V5Fr3O14 in P31m, #157 by ML-r²SCAN (remark: without LO-TO splitting) => highest-frequency Γ mode without LO–TO splitting 1020 cm-1
IrAcSr2O6 in C2/m, #12 by ML-r²SCAN => electron effective mass m* 5.1 m_e
Pd3Pb/AlGaN2(0001) interface by ML-r²SCAN => γ_int 1.31 J m⁻²
Sn3B14Se11 in P-31m, #162 by an ML model of a calculation of effective masses (r²SCAN on HSE06+D3's structure, without spin-orbit coupling) => avg. mh* 0.50 m_e